Surrogate-model predictions for real and hypothetical materials (not calculations)

Hf (P63/mmc), dilute Ta solute; ML-r2SCAN; E_sol relative to the pure solute element: 0.67 eV